Estimates for ideal, clean interfaces

Compound, Theory, Remark, W_sep [J m⁻²]
Sc (0001) deposited on N-terminated Ta2N (−12−11), ML-estimated r2SCAN+rVV10, "this method has passed no lab check, and failed one on pairs that react", 4.01
orthorhombic ScGe (001)/orthorhombic In4Se3 (010), ML-estimated r2SCAN+rVV10, this method failed a lab check: work of separation, 0.62
orthorhombic Ti9Se2 (010)/cubic BaTe (100), ML-estimated r2SCAN+rVV10, this method failed a lab check: work of separation, 0.9
Be (0001) deposited on MgO (001), ML-estimated r2SCAN+rVV10, this method failed a lab check: a work of adhesion's change between two substrates, 0.66
cubic Ba3SnO (110)/fcc Pt (100), ML-estimated r2SCAN+rVV10, -, 1.98
cubic PbTiO3 (110)/orthorhombic RbO (013), ML-estimated r2SCAN+rVV10, -, 0.4
I4/mmm Hf3Te2(001) on I-42m Zr3GeO8(101), ML-estimated r2SCAN+rVV10, this method failed a lab check: work of separation, 0.42
cubic Na2S (111)/β-YSF (0001), ML-estimated r2SCAN+rVV10, -, 0.98